ML estimates for possibly hypothetical materials (not simulated directly).

| formula | symmetry | theory | electronic permittivity |
|---|---|---|---|
| C10H6Cd2O10 | Cmc2_1 | ML-hybrid DFT (HSE06) | 2.87 |